Machine-learning estimates, not calculations

{"compound": "α-quartz SiO2", "system": "Sb in place of one Si atom beside a Na_Si substitution", "method": "ML-estimated HSE06", "remark": "shallow levels aren't counted", "transition level above valence band (-1/-2) [eV]": 3.24}
{"compound": "rutile GeO2", "system": "single H interstitial and a single Mn interstitial on neighbouring sites", "method": "surrogate HSE06", "binding energy of the 0 complex [eV]": 0.67}
{"compound": "zinc-blende AlAs", "system": "Cl on the As sublattice and C at a site normally held by As on neighbouring sites", "method": "ML-HSE06", "binding energy (positive if they attract) (Fermi level at the conduction band's bottom) [eV]": 0.22}
{"compound": "monoclinic HfO2", "system": "substitutional S on the O site paired with C occupying one Hf site at nearest-neighbour distance", "method": "ML-estimated HSE06", "energy gain upon C_Hf(0) + S_O(+6) → C_Hf–S_O(+6) [eV]": 3.97}
{"compound": "cubic CeO2", "system": "single O vacancy next to a single Cu atom replacing Ce", "method": "surrogate HSE06", "fixed-charge binding energy for Cu_Ce(0) + v_O(+2) → Cu_Ce–v_O(+2) [eV]": 1.03}
{"compound": "zinc-blende SiGe", "system": "first-neighbour pair formed by Zr on the Si sublattice and substitutional Al on the Ge site, an ordered alloy", "method": "ML-HSE06", "binding energy for all-neutral constituents [eV]": 0.15}
{"compound": "Sc2O3", "space_group": "Ia-3", "system": "-3 state of Mn_Sc bound to a nearest-neighbour Sc vacancy, bixbyite", "method": "estimated HSE06", "kinetic barrier to long-range diffusion [eV]": 2.39}
{"compound": "SiC", "space_group": "F-43m", "system": "W migration by the vacancy mechanism, 3C, on Si's site, paired with a vacancy of Si, charge 0", "method": "surrogate r2SCAN", "diffusion barrier [eV]": 5.04}
{"compound": "diamond-cubic Ge", "space_group": "Fd-3m", "system": "one Cl atom in place of a host Ge atom as a nearest neighbour of one H atom in an interstitial position", "method": "surrogate HSE06", "binding energy for all-neutral constituents [eV]": 2.22}
{"compound": "θ-Al2O3", "system": "nearest-neighbor pair of P substituting for O and Li at an Al site", "method": "ML-predicted HSE06", "stabilization energy of the pair in Li_Al(-1) + P_O(+3) → Li_Al–P_O(+2) [eV]": 5.03}
{"compound": "wurtzite GaN", "space_group": "P63mc", "system": "Hf at a Ga site beside a C_Ga substitution", "method": "ML-predicted HSE06", "complex binding energy, C_Ga(+1) + Hf_Ga(+1) → C_Ga–Hf_Ga(+2) [eV]": 0.04}
{"compound": "B4 ZnO", "system": "interstitial Zn paired with an extra, interstitial Zn atom", "method": "ML-predicted HSE06", "remark": "shallow levels aren't counted", "energy of the +4/+2 transition above the valence band top [eV]": 1.99}
{"compound": "wurtzite BeO", "system": "B_Be substitutional defect adjacent to Zn substituting for Be", "method": "ML-estimated HSE06", "binding energy with the Fermi level at mid-gap [eV]": 0.17}
{"compound": "zinc-blende GaAs", "system": "vacancy-assisted Mn on Ga sites (with V_Ga) with charge +1", "method": "ML-estimated HSE06", "diffusion barrier [eV]": 2.21}
{"compound": "β-Ga2O3", "system": "Ca on the Ga site paired with a Nb atom occupying a Ga site", "method": "ML-estimated HSE06", "binding energy with the Fermi level at mid-gap [eV]": 1.07}
{"compound": "orthorhombic Si2N2O", "system": "Sn atom occupying a Si site beside Mo replacing a Si atom", "method": "estimated HSE06", "remark": "shallow levels aren't counted", "transition level above valence band (-2/-3) [eV]": 6.01}
{"compound": "fluorite CaF2", "system": "Sc_Ca-F_i complex", "method": "ML-estimated HSE06", "Fermi-level-dependent binding energy at mid-gap [eV]": 0.72}
{"compound": "zinc-blende GaP", "system": "+2 state of the Hf interstitial", "method": "ML-predicted r2SCAN", "migration barrier [eV]": 1.72}
{"compound": "beta-Si3N4", "space_group": "P63/m", "system": "C_N-I_N complex", "method": "surrogate HSE06", "binding energy (attraction positive) for C_N(+1) + I_N(+2) → C_N–I_N(+3) [eV]": -0.49}
{"compound": "hexagonal La2O3", "system": "As_O substitutional defect as a nearest neighbour of one Hf atom in place of a host La atom", "method": "estimated HSE06", "remark": "shallow levels aren't counted", "+4/+2 level relative to the VBM [eV]": 2.04}
{"compound": "HfZrO4", "space_group": "Pc", "system": "1NN complex of one Se atom in place of a host O atom with the V_Hf defect, an ordered alloy", "method": "ML-HSE06", "remark": "shallow levels aren't counted", "ε(+4/+2) measured down from the conduction band edge [eV]": 3.95}
{"compound": "fcc Ni", "system": "vacancy-mediated Cd_Ni (V_Ni partner)", "method": "estimated r2SCAN", "hopping barrier for long-range diffusion [eV]": 1.32}
{"compound": "monoclinic ZrO2", "system": "P at a Zr site beside substitutional K on the Zr sublattice", "method": "surrogate HSE06", "remark": "shallow levels aren't counted", "transition level above valence band (-2/-4) [eV]": 4.74}
{"compound": "ZrSiO4", "space_group": "I41/amd", "system": "complex of the B_Zr substitutional defect and Na on the Si sublattice at nearest-neighbour separation", "method": "estimated HSE06", "binding energy for B_Zr(-1) + Na_Si(+1) → B_Zr–Na_Si(0) [eV]": 2.56}
{"compound": "zinc-blende GaSb", "system": "one Si atom in place of a host Sb atom immediately neighbouring Cl substituting for Sb", "method": "estimated HSE06", "remark": "shallow levels aren't counted", "E(0/-1) − E_VBM [eV]": 0.59}
{"compound": "Rh", "space_group": "Fm-3m", "system": "Rh-site In with an adjacent Rh vacancy, fcc", "method": "ML-estimated r2SCAN", "kinetic barrier to long-range diffusion [eV]": 1.98}
{"compound": "bixbyite In2O3", "space_group": "Ia-3", "system": "Mn_In-S_O complex", "method": "ML-predicted HSE06", "binding energy (attraction positive) for Mn_In(0) + S_O(+2) → Mn_In–S_O(+2) [eV]": 0.79}
{"compound": "diamond", "system": "complex of a Co interstitial and a Li interstitial", "method": "estimated HSE06", "reaction energy gain for Co_i(0) + Li_i(+1) → Co_i–Li_i(+1) [eV]": 1.04}
{"compound": "Co", "space_group": "P63/mmc", "system": "Cr_Co + V_Co complex, hcp", "method": "surrogate r2SCAN", "migration barrier [eV]": 0.76}
{"compound": "hafnon, HfSiO4", "system": "copper atom at an interstitial site beside niobium in place of one hafnium atom", "method": "ML-predicted HSE06", "remark": "shallow levels aren't counted", "+3/+2 level, VBM-referenced [eV]": 1.67}
{"compound": "diamond cubic Si", "space_group": "Fd-3m", "system": "As on Si's site next to interstitial Cr", "method": "ML-estimated HSE06", "remark": "shallow levels aren't counted", "transition level above valence band (+1/0) [eV]": 1.1}
{"compound": "rutile SnO2", "system": "In on Sn's site next to S on O's site", "method": "surrogate HSE06", "reaction energy gain for In_Sn(-1) + S_O(0) → In_Sn–S_O(-1) [eV]": 0.24}